Bi7Cs7Fe2HfSe11 in Cmcm, at 300 K | ML-r²SCAN+rVV10 | κL (isotopically pure): 0.4 W/(m·K)
Be2GeP4Sn in I-4 | ML-r²SCAN | average lattice thermal conductivity κL at 300 K without isotope scattering (Boltzmann transport equation, r2SCAN): 45 W/(m·K)
Pd4S8Sr in C2, at 300 K | ML-r²SCAN | κL (isotopically pure): 2.3 W/(m·K)
La2O6TbTi in Pmn21 | ML-r²SCAN | average lattice thermal conductivity κL at 300 K without isotope scattering (Boltzmann transport equation, r2SCAN): 2.6 W/(m·K)